Estimates for ideal, clean interfaces

{"formula": "CsS(101) [Immm] with an Au(110) [Fm-3m] overlayer", "xc": "surrogate r2SCAN+rVV10", "remark": "this method failed a lab check: work of separation", "work of interfacial separation [J/m^2]": 0.6}